Estimates, from a fitted model

For each compound: ML-estimated enthalpy of formation ΔH_f [eV/atom]; ML-estimated thermal conductivity [W m⁻¹ K⁻¹]; ML-estimated Debye temperature Θ_D [kelvin]; ML-estimated linear thermal expansion coefficient [10⁻⁶/K]
Mg2Ir -0.36 54 312 13.5
BBrF$_{6}$ -1.8 1.46 197 34.9
Br$_{2}$Cl -0.11 0.95 123 49.9
Nd0.6Ho0.4 -0.06 9.1 164 12.3
Cs$_{2}$Sn$_{0.91}$In$_{0.1}$I$_{5.9}$ -1.1 0.391 97.8 38.3
Ce3Fe2Te2Br23 -1.2 0.53 121 25.0
P$_{2}$Yb -1.1 3.91 320 11.2
Ba$_{3}$PS$_{4}$ -1.9 0.99 227 15.6
AgNORu -0.18 10.8 278 6.5
CdGeTe2 -0.29 0.94 175 16.6
Ni7B3 -0.26 36.8 505 11.7
HfTl -0.14 20.5 208 11.9
Br6HfK2 -1.9 0.67 137 33.6
Cl$_{6}$LaNaRb$_{2}$ -2.4 0.79 190 30.8
Y$_{0.5}$Al$_{0.5}$H$_{1.92}$ -0.42 13.2 545 15.0
Li$_{4}$O$_{10}$Ti$_{3}$Zn$_{2}$ -2.7 2.27 568 14.2